Machine-learning estimates, not calculations

ML-r2SCAN+rVV10 gives cubic TbZn(110) with a hexagonal NiAs(10-11) overlayer a separation work of 2.89 J m⁻².